Estimated by a model fitted to DFT

Q: What does ML-HSE06 give for As on N's site next to interstitial F in wurtzite GaN?
A: The Fermi-level-dependent binding energy at mid-gap is 0.16 eV.

Task: estimate the estimated r2SCAN result for Cl substituting O and migrating via a O vacancy carrying total charge -1 in HfSiO4 in I41/amd (zircon-type).
Answer: energy barrier for diffusion (excluding formation) 4.45 eV

Q: What does estimated HSE06 give for the Ca_Ga-La_Zn pair in InGaZnO4 in P2/m (an ordered alloy)?
A: The energy lowering upon pairing, Ca_Ga(0) + La_Zn(+1) → Ca_Ga–La_Zn(+1) is 0.18 eV.

Task: estimate the surrogate HSE06 result for the Sc_Si-O_i pair in α-quartz SiO2.
Answer: reaction energy gain for Sc_Si(0) + O_i(+1) → Sc_Si–O_i(+1) 1.97 eV

Task: estimate the ML-HSE06 result for the Sr_Y substitutional defect directly beside the H interstitial in bixbyite Y2O3 (remark: shallow levels aren't counted).
Answer: +1/0 thermodynamic level (from VBM) 0.34 eV

Task: estimate the estimated HSE06 result for the Ca-on-La substitution adjacent to the Na interstitial in A-type La2O3.
Answer: binding energy (positive if they attract) (between neutral defects) 4.92 eV

Q: What does surrogate HSE06 give for interstitial F next to Re occupying one Mo site in bulk 2H-MoS2?
A: The binding energy for E_F pinned at the conduction band's bottom is -0.02 eV.

Task: estimate the ML-predicted HSE06 result for the Mn_i defect with the N interstitial as its nearest neighbour in monoclinic HfO2.
Answer: binding energy (Fermi level at the conduction band's bottom) -0.11 eV

Q: What does surrogate HSE06 give for a nearest-neighbor pair of a vacant O site and a Ca_Ga substitution in β-Ga2O3 (remark: shallow levels aren't counted)?
A: The (+1/-1) level measured from the valence band maximum is 3.27 eV.

Task: estimate the ML-estimated HSE06 result for the V_Zn-Mn_i pair in wurtzite ZnO.
Answer: binding energy (Fermi level at the conduction band's bottom) 2.87 eV

Task: estimate the ML-estimated HSE06 result for the 1NN complex of a vacancy left by a missing Ge atom with an interstitial N atom in germanium.
Answer: binding energy (positive if they attract) (v_Ge(0) + N_i(+1) → v_Ge–N_i(+1)) 2.08 eV

Q: What does ML-estimated HSE06 give for a nearest-neighbor pair of C substituting for P and substitutional B on the In sublattice in zinc-blende InP?
A: The charge-neutral pair binding energy is -0.23 eV.

Task: estimate the estimated HSE06 result for one Ca atom in place of a host Ge atom as a nearest neighbour of B at a site normally held by Ge in rutile GeO2.
Answer: energy lowering upon pairing, B_Ge(0) + Ca_Ge(0) → B_Ge–Ca_Ge(0) 1.62 eV

Q: What does ML-predicted HSE06 give for the Na_i defect directly beside substitutional O on the C site in 4H-SiC?
A: The fixed-charge binding energy (q = +2) is 0.03 eV.

Task: estimate the ML-HSE06 result for the In_Zr-Y_Zr complex in Hf0.5Zr0.5O2 in hafnia's polar orthorhombic form, with Hf and Zr in alternate (001) planes (remark: shallow levels aren't counted).
Answer: transition level above valence band (+1/0) 0.53 eV

Task: estimate the surrogate HSE06 result for As on Al's site next to Hf on Al's site in α-Al2O3.
Answer: complex binding energy, As_Al(-2) + Hf_Al(-1) → As_Al–Hf_Al(-3) 1.66 eV